Approximate values: calculated results with some random noise added.

Approximate DFT (r2SCAN) puts the site energy inside Si0.5Ge0.5 with respect to that inside Si for Na_i at the Si0.5Ge0.5/Si(110) heterointerface (1.19×10¹⁴ per cm²) (remark: the alloy is an ordered stand-in) at -0.36 eV.
We consider a defect pair of a vacancy on the In sublattice and O replacing P in zinc-blende InP (remark: O_P–v_In can rearrange into a lower defect), for which the approximate DFT (r2SCAN) lowest total energy found for defects 4.9 Å apart minus that of the nearest pair in the -2 charge state is about 1.18 eV.
The short answer is that the approximate hybrid DFT (HSE06) barrier to migration along the (1 0 0) plane for diffusion of the S_O-V_O complex in monoclinic HfO2 (neutral charge state) is 2.98 eV.
The approximate hybrid DFT (HSE06) energy of segregation to the interface from within GaAs for the O-on-As or O-on-P substitutional defect at the interface of In0.5Ga0.5P on (001) GaAs (1.56×10¹⁴ per cm²) is -0.6 eV.
The approximate hybrid DFT (HSE06) prediction for the energy barrier for migration along [1 0 1] of Mn migration by the interstitial mechanism in ZrO2 (P21/c, monoclinic, charge +3, unpaired electrons: 4) is 2.70 eV.
Going by approximate r²SCAN+rVV10 with HSE06 band edges, the ΔEv (film relative to the substrate) for δ-ZnCl2 (010) covered by tetragonal AgInS2 (101) should be 2.53 eV.
[approximate hybrid DFT (HSE06)] The binding energy Eb for Sn_In^• + O_i^• ⇌ (Sn_In–O_i)^•• (positive if bound) for a defect pair of interstitial O and Sn replacing In in InGaZnO4 (#10, an ordered alloy) is -0.8 eV.
Within approximate DFT (r2SCAN), the lowest total energy found for defects 4.7 Å apart minus that of the nearest pair in the +1 charge state for B on Ga's site next to Se on As's site in zinc-blende GaAs (F-43m) comes to about -0.38 eV.
We consider a defect pair of Se at a substitutional site and Bi at a substitutional site in diamond cubic Si (#227), for which the approximate hybrid DFT (HSE06) ε(+/0) − Ev is about 0.86 eV.
With exchange and correlation described by approximate hybrid DFT (HSE06), the energy of segregation to the interface from within In0.25Ga0.75As for the Be-on-Ga or Be-on-In substitutional defect at the interface of In0.25Ga0.75As on (001) GaAs (1.56×10¹⁴ per cm²) is 0.0 eV.
In approximate DFT (r2SCAN), the vacancy formation energy (Evf) associated with diffusion of the Pd_Al-V_Al complex in fcc Al is 0.63 eV.
Here the ε(5+/3+) − Ev for a defect pair of interstitial O and Cl replacing O in monoclinic ZrO2 (#14) (remark: Cl_O–O_i(+5) has rearranged away from the named sites; the host may rearrange around Cl_O–O_i(+5); Cl_O–O_i(+5) may not be converged; Cl_O–O_i(+3) has rearranged away from the named sites) is given by approximate PBE0 as 0.6 eV.
Going by approximate DFT (r2SCAN), the binding energy Eb for Si_Al′ + V_O^× ⇌ (Si_Al–V_O)′ (positive if bound) for a defect pair of a vacancy on the O sublattice and Si replacing Al in sapphire (Al2O3) (remark: Si_Al–v_O can rearrange into a lower defect) should be about 1.95 eV.
Note that the approximate r²SCAN+rVV10 with HSE06 band edges n-SBH for the Os (0001)/1L Bi2Te3 contact (remark: the sheet didn't stay whole; this method failed a lab check: a barrier's change between two contacts, against spectra) is about -0.7 eV.
The predicted 3D migration barrier for Sb_i diffusion in zinc-blende InP (3+ charge state), using approximate hybrid DFT (HSE06), is 1.2 eV.
Using approximate DFT (r2SCAN), we find that the energy barrier for migration along [0 0 1] for Sn_i diffusion in zircon-type HfSiO4 (neutral charge state) (remark: The lowest form's or the saddle's largest moves, in the smaller cell and then in HSE06, add up to over 0.8 Å, so HSE06's value is less sure) is 0.61 eV.
In approximate DFT (r2SCAN), the impurity energy difference (In0.25Ga0.75As bulk minus GaAs bulk) associated with Bi_As at the In0.25Ga0.75As/GaAs(001) interface (1.56×10¹⁴ per cm²) is about -0.02 eV.
